Predictions of a model fitted to DFT for known or invented materials (not simulated directly):

ML-DFT-r2SCAN run on amorphous W63B32Hf5 (remark: a learned potential made the glass; the modulus is about 15% above a fully relaxed glass's) finished: Young's modulus = 280 GPa
ML-r²SCAN+rVV10 run on melt-quenched amorphous aluminum calcium oxynitride (Ca/(Al+Ca) = 0.07, N/(N+O) = 0.27) (remark: a learned potential made the glass) finished: Young's modulus = 169 GPa
ML-r²SCAN+rVV10 run on melt-quenched amorphous aluminum hafnium boron oxynitride (Hf/(Al+Hf+B) = 0.08, B/(Al+Hf+B) = 0.08, N/(N+O) = 0.47) (remark: a learned potential made the glass) finished: Young's modulus = 186 GPa
ML-r²SCAN+rVV10 run on amorphous Hf46Al36Ti13La5 oxide (remark: a learned potential made the glass) finished: Young's modulus = 142 GPa
ML-r²SCAN+rVV10 run on amorphous Zn34Mg30Ge28Ni8 oxide (remark: a learned potential made the glass) finished: Young's modulus = 95 GPa
ML-DFT-r2SCAN run on a-Co0.64B0.24Zr0.12 (remark: a learned potential made the glass; the modulus is about 15% above a fully relaxed glass's) finished: Young's modulus = 177 GPa
ML-r²SCAN+rVV10 run on amorphous Ni52Nb48 oxide (remark: a learned potential made the glass) finished: Young's modulus = 88 GPa
ML-r²SCAN+rVV10 run on melt-quenched amorphous S0.38Ge0.32In0.3 (remark: a learned potential made the glass) finished: Young's modulus = 48 GPa
ML-r²SCAN+rVV10 run on amorphous Sb55Se16Sn8B21 (remark: a learned potential made the glass) finished: Young's modulus = 38 GPa
ML-r²SCAN+rVV10 run on melt-quenched amorphous Sn0.46Mg0.44Si0.1O1.56 (remark: a learned potential made the glass) finished: Young's modulus = 124 GPa
ML-DFT-r2SCAN run on a-Fe0.74Co0.13P0.08B0.05 (remark: a learned potential made the glass; the modulus is about 15% above a fully relaxed glass's) finished: Young's modulus = 150 GPa
ML-r²SCAN+rVV10 run on melt-quenched amorphous Al0.47Si0.32Sr0.21O1.55 (remark: a learned potential made the glass) finished: Young's modulus = 82 GPa
ML-r²SCAN+rVV10 run on amorphous Ga17Si19In31S33 (remark: a learned potential made the glass) finished: Young's modulus = 51 GPa
ML-r²SCAN+rVV10 run on melt-quenched amorphous B0.85Sb0.09Ge0.06 (remark: a learned potential made the glass) finished: Young's modulus = 157 GPa
ML-r²SCAN+rVV10 run on melt-quenched amorphous Zr0.43Hf0.34La0.23O1.89 (remark: a learned potential made the glass) finished: Young's modulus = 123 GPa
ML-r²SCAN+rVV10 run on amorphous 84SiO2–9TiO2–7ZnO (mol%) (remark: a learned potential made the glass) finished: Young's modulus = 62 GPa
ML-r²SCAN+rVV10 run on melt-quenched amorphous strontium lutetium silicon oxynitride (Lu/(Sr+Lu+Si) = 0.4, Si/(Sr+Lu+Si) = 0.1, N/(N+O) = 0.13) (remark: a learned potential made the glass) finished: Young's modulus = 76 GPa
ML-r²SCAN+rVV10 run on melt-quenched amorphous zirconium aluminum silicon hafnium oxynitride (Al/(Zr+Al+Si+Hf) = 0.28, Si/(Zr+Al+Si+Hf) = 0.28, Hf/(Zr+Al+Si+Hf) = 0.08, N/(N+O) = 0.35) (remark: a learned potential made the glass) finished: Young's modulus = 148 GPa
ML-r²SCAN+rVV10 run on melt-quenched amorphous Te0.71Ga0.19In0.1 (remark: a learned potential made the glass) finished: Young's modulus = 24 GPa
ML-DFT-r2SCAN run on a-Fe0.76B0.15C0.09 (remark: a learned potential made the glass; the modulus is about 15% above a fully relaxed glass's) finished: Young's modulus = 179 GPa
ML-r²SCAN+rVV10 run on amorphous W94La6 oxide (remark: a learned potential made the glass) finished: Young's modulus = 38 GPa
ML-r²SCAN+rVV10 run on melt-quenched amorphous Si0.43Al0.4Zr0.17O1.8 (remark: a learned potential made the glass) finished: Young's modulus = 96 GPa
ML-r²SCAN+rVV10 run on melt-quenched amorphous Ge0.53Zn0.36Sn0.06Hf0.05O1.64 (remark: a learned potential made the glass) finished: Young's modulus = 82 GPa
ML-r²SCAN+rVV10 run on amorphous Si82Sr18 oxide (remark: a learned potential made the glass) finished: Young's modulus = 62 GPa
ML-DFT-r2SCAN run on a-Ti0.63Al0.31B0.06 (remark: a learned potential made the glass; the modulus is about 15% above a fully relaxed glass's) finished: Young's modulus = 120 GPa
ML-r²SCAN+rVV10 run on amorphous Sb23Se66S11 (remark: a learned potential made the glass) finished: Young's modulus = 17 GPa
ML-r²SCAN+rVV10 run on melt-quenched amorphous Bi0.62W0.25Te0.13O1.94 (remark: a learned potential made the glass) finished: Young's modulus = 42 GPa
ML-r²SCAN+rVV10 run on amorphous Ta46Si35Ti16Hf3 oxide (remark: a learned potential made the glass) finished: Young's modulus = 80 GPa
ML-r²SCAN+rVV10 run on amorphous W98Cu2 oxide (remark: a learned potential made the glass) finished: Young's modulus = 40 GPa
ML-r²SCAN+rVV10 run on amorphous Hf71Si29 oxynitride with 50% N (remark: a learned potential made the glass) finished: Young's modulus = 158 GPa
ML-r²SCAN+rVV10 run on non-crystalline Al0.54Hf0.34Ta0.07Sr0.05O1.715 (remark: a learned potential made the glass) finished: Young's modulus = 141 GPa
ML-r²SCAN+rVV10 run on melt-quenched amorphous Hf0.65Sn0.16Al0.11La0.08O1.9 (remark: a learned potential made the glass) finished: Young's modulus = 137 GPa